Surrogate-model predictions

Pm-3m PdCu3(110) on Pnma SnSe(100) / ML-estimated r2SCAN+rVV10 (remark: this method failed a lab check: work of separation) / W_sep: 1.61 J/m^2
Ru5Si3 (110) on a Cr3C2 (001) substrate / ML-estimated r2SCAN+rVV10 / W_sep: 5.01 J/m^2
P4/mmm TiAlN2(001) [rock salt (100)] on I41md NbP(101) / ML-estimated r2SCAN+rVV10 / W_sep: 2.05 J/m^2
Ag2ZnSnS4 (001) on a cubic ZnS (100) substrate / ML-estimated r2SCAN+rVV10 / W_sep: 1.18 J/m^2